Surrogate-model predictions for possibly hypothetical materials.

BaIn2O4 (P21/c) / ML-r2SCAN+rVV10 / estimated bandgap energy 1.79 eV
Rb4La3ScS8 (R-3m) / ML-HSE06 / estimated bandgap energy 3.23 eV
Ca2CoPd2 (F-43m) / ML-PBEsol / shear modulus μ 27.2 GPa
amorphous Ni59Ba41 oxide / ML-r2SCAN (remark: a learned potential made the glass) / dielectric constant κ (static) 13.8
Hf2Zn2In (P4/mbm) / ML-r2SCAN / heat of formation -0.26 eV atom⁻¹
monolayer BiOCl on Ni(111) / ML-r2SCAN+rVV10 / work per unit area to rigidly separate the interface 0.51 J m-2
La(001) on SrSnO3(001) (orthorhombic perovskite structure) / ML-r2SCAN+rVV10 (remark: this method failed a lab check) / work of separation W_sep 3.48 J m-2
amorphous SiO2–HfO2 dielectric stack incorporating a layer of Y–C–O with cation fractions of 75% Y and 25% C / ML-r2SCAN (remark: a learned potential made the glass; this method failed a lab check; the HfO2 is largely crystalline) / ΔVt -0.385 V
glassy Si–Y–Sr–O (23.7 at.% Si, 6.6 at.% Y, 6.2 at.% Sr and 63.5 at.% O) / an ML model of a learned potential / density 3.19 g/cm³
interface of Ga0.4375In0.5625As with In0.3125Al0.4375Ga0.25Sb (substrate: In0.9375Ga0.0625P(110)) / ML-HSE06 with spin–orbit coupling (remark: this method failed a lab check) / conduction band discontinuity ΔE_c (positive if higher in In0.3125Al0.4375Ga0.25Sb) 0.68 eV
Sr2AlRuO6 (Fm-3m), at 300 K / ML-r2SCAN / κ_lat without phonon-isotope scattering 9.6 W/mK
ThTe5 (P3m1) / ML-r2SCAN+rVV10 (remark: without LO-TO splitting) / maximum zone-center phonon frequency (no LO-TO splitting) 177 1/cm
LaY7 (Fm-3m) / ML-r2SCAN / K_0 35.9 GPa
Mo3Ga/Si (110), with Pt segregation / ML-r2SCAN with HSE06 band edges (remark: this method failed a lab check) / barrier height Φ_Bn 0.62 eV
glassy AgTeSe (atomic ratio Ag:Te:Se = 21:31:48) / ML-r2SCAN+rVV10 (remark: a learned potential made the glass) / energy of formation from the elements 0.05 eV atom⁻¹
ScFe2/Ge (110) / ML-r2SCAN with HSE06 band edges (remark: this method failed a lab check) / barrier height Φ_Bn 0.44 eV
interface of β-Ga1.5In0.5O3 with β-Ga1.5Al0.5O3 (substrate: β-Al1.25Ga0.75O3(010)) / an ML model of a dielectric-dependent hybrid with spin–orbit coupling (remark: this method failed a lab check) / conduction band discontinuity ΔE_c (positive if higher in β-Al0.5Ga1.5O3) 1.13 eV
LiFeO2 (C2/m), (021) facet, from the bulk band edges / ML-r2SCAN / IP 5.20 eV
NaCr3O8 (C2/m), Nb on Cr's site / ML-HSE06 (remark: further charges may be stable) / (-/0) charge transition level above the VBM 2.84 eV
Cr2ThC (P63/mmc), (10-12) surface / ML-r2SCAN / WF 3.29 eV
ZrAuSn (F-43m), (110) facet / ML-r2SCAN / WF 4.40 eV
β-In0.25Ga1.75O3/β-Al0.25In0.25Ga1.5O3 on β-Al0.5Ga1.5O3(001) / an ML model of a dielectric-dependent hybrid with spin–orbit coupling (remark: this method failed a lab check) / valence band discontinuity ΔE_v (positive if higher in β-In0.25Ga1.75O3) 0.00 eV
Hg4ZnBe3S8 (C2) / ML-G0W0 with spin-orbit coupling / estimated bandgap energy 2.40 eV
Cr11Si5 (Pm-3m), paired Cr-on-Si and Si-on-Cr antisites, charge: 0 / ML-r2SCAN / total energy change on exchanging the positions of two nearby atoms 1.51 eV
Bi2O2Se (112) contacted by Hf (0001) / ML-r2SCAN+rVV10 with HSE06 band edges (remark: this method failed a lab check) / barrier height Φ_Bn -0.62 eV
Ni2GaAl2 (P3m1) / ML-r2SCAN / K_0 149 GPa
Sr4Ca2Al3Zn3Au6 (Fmmm) / ML-r2SCAN / estimated bandgap energy 0.00 eV
amorphous Si79P15Ge6 oxide / ML-r2SCAN (remark: a learned potential made the glass) / dielectric constant κ (static) 4.01
SrPd2Zn2 (I4/mmm), (001) facet / ML-r2SCAN / WF 2.30 eV
Ni2As2O7 (C2/m) / ML-r2SCAN+rVV10 / K_0 140 GPa
ZnGa2Se4 (I-4), (110) facet, from the bulk band edges / ML-r2SCAN / IP 6.49 eV
CsZr2(AsO4)3 (R-3c), at 300 K / ML-r2SCAN / κ_lat without phonon-isotope scattering 1.41 W/mK